# Output of a DFT surrogate for real and hypothetical materials (not simulated directly)

| Compound | Functional | Remark | Estimated Tauc gap [eV] |
|---|---|---|---|
| amorphous Hf0.78Mg0.12Si0.05Al0.05Ox | ML-r2SCAN with HSE06's shift | a learned potential made the glass; this method failed a lab check | 5.6 |
| amorphous S0.59Te0.33Ge0.08 | ML-r2SCAN with HSE06's shift | a learned potential made the glass; this method failed a lab check | 1.0 |